Surrogate-model predictions

| formula | method | remark | result |
|---|---|---|---|
| SiO2(001) (P4_12_12) on a chalcopyrite CaGeN2(001) substrate | ML-r²SCAN+rVV10 | - | interface separation energy 3.03 J m-2 |
| CuAu(101) on Nb-ended Nb2AlC(0001) (211 MAX structure) | ML-r²SCAN+rVV10 | this method has passed no lab check, and failed one on pairs that react | work of interfacial separation per unit area 4.01 J m-2 |
| hexagonal GaN(0001)A on a trigonal MgBr2(0001) substrate | ML-r²SCAN+rVV10 | - | interface separation energy 0.39 J m-2 |
| hexagonal La(0001) on a TaN(10-11) (P-6m2) substrate | ML-r²SCAN+rVV10 | - | interface separation energy 2.88 J m-2 |
| CrB-type NiB(010) on a trigonal Ta2C(01-11) substrate | ML-r²SCAN+rVV10 | - | interface separation energy 3.83 J m-2 |
| cubic Ni3Ge(110) on a cubic V3Sb(100) substrate | ML-r²SCAN+rVV10 | - | interface separation energy 4.82 J m-2 |
| I-42m Zr3GeO8(001) on R-3m Sr3P2O8(01-12) | ML-r²SCAN+rVV10 | - | interface separation energy 0.97 J m-2 |
| CuAu-I-type MnPt(001) on an orthorhombic Pd7Se4(010) substrate | ML-r²SCAN+rVV10 | - | interface separation energy 3.21 J m-2 |
| TaN(10-10) (P-62m) on a rhombohedral RbLuO2(10-14) substrate | ML-r²SCAN+rVV10 | this method failed a lab check: work of separation | interface separation energy 1.33 J m-2 |
| hexagonal Zr5Si3(0001) on an orthorhombic PtSi(101) substrate | ML-r²SCAN+rVV10 | - | interface separation energy 3.62 J m-2 |
| CrB-type TaB(111) on an orthorhombic ZnAs(010) substrate | ML-r²SCAN+rVV10 | this method failed a lab check: work of separation | interface separation energy 2.41 J m-2 |
| monoclinic LaNbO4(22-1) on a tetragonal Sr4As2O(110) substrate | ML-r²SCAN+rVV10 | - | interface separation energy 0.75 J m-2 |
| Pm-3m MgAu(100) on Pm-3m VTc(110) | ML-r²SCAN+rVV10 | - | interface separation energy 2.99 J m-2 |
| cubic Mg2Si(110) on a cubic InAs(110) substrate | ML-r²SCAN+rVV10 | - | interface separation energy 1.66 J m-2 |
| P63/mmc Hf(10-10) on Pnma YAlO3(100) | ML-r²SCAN+rVV10 | this method failed a lab check: work of separation | interface separation energy 2.52 J m-2 |
| tetragonal MoO2(100) on a MgCu2-type NdPt2(110) substrate | ML-r²SCAN+rVV10 | - | interface separation energy 2.09 J m-2 |
| tetragonal NbP(001) on an orthorhombic Sr3GeO(010) substrate | ML-r²SCAN+rVV10 | this method failed a lab check: work of separation | interface separation energy 1.55 J m-2 |
| P-3m1 PdTe2(0001) on P63/mmc Co(0001) | ML-r²SCAN+rVV10 | - | interface separation energy 2 J m-2 |
| cubic Ca3SnO(110) on a scheelite-type CaWO4(101) substrate | ML-r²SCAN+rVV10 | - | interface separation energy 0.92 J m-2 |
| body-centered cubic Ra(100) on a cubic HfRu(110) substrate | ML-r²SCAN+rVV10 | - | interface separation energy 1.51 J m-2 |
| TaN(10-11) (P-6m2) on an orthorhombic Ge2ON2(110) substrate | ML-r²SCAN+rVV10 | this method failed a lab check: work of separation | interface separation energy 3.16 J m-2 |
| Pbcn Mo2C(010) on Pm-3n W(110) | ML-r²SCAN+rVV10 | - | interface separation energy 5.57 J m-2 |
| orthorhombic CoB(110) on a rhombohedral LiPb(01-12) substrate | ML-r²SCAN+rVV10 | - | interface separation energy 2.1 J m-2 |
| hexagonal C(0001) on a tetragonal K2MgH4(001) substrate | ML-r²SCAN+rVV10 | this method failed a lab check: work of separation | interface separation energy 0.36 J m-2 |
| MgCu2-type ScNi2(100) on a cubic CsF(100) substrate | ML-r²SCAN+rVV10 | this method failed a lab check: work of separation | interface separation energy 1.04 J m-2 |
| B2 PrHg(111) on a cubic ZrRh3(100) substrate | ML-r²SCAN+rVV10 | - | interface separation energy 3.64 J m-2 |
| rhombohedral Ni3S2(10-11) on a cubic PtAl(110) substrate | ML-r²SCAN+rVV10 | - | interface separation energy 1.91 J m-2 |
| I4/mmm SrGa4(101) on Fm-3m NaI(100) | ML-r²SCAN+rVV10 | this method failed a lab check: work of separation | interface separation energy 0.4 J m-2 |
| orthorhombic HfSi2(021) on a face-centered cubic Pt(111) substrate | ML-r²SCAN+rVV10 | - | interface separation energy 4.56 J m-2 |
| hexagonal Tb(10-11) on a hexagonal MoP(0001) substrate | ML-r²SCAN+rVV10 | - | interface separation energy 3.88 J m-2 |
| rhombohedral YOF(0001) on a rhombohedral RbLuO2(10-14) substrate | ML-r²SCAN+rVV10 | - | interface separation energy 0.55 J m-2 |
| CuAu-type NbIr(101) on a hexagonal Na3As(0001) substrate | ML-r²SCAN+rVV10 | this method failed a lab check: work of separation | interface separation energy 1.28 J m-2 |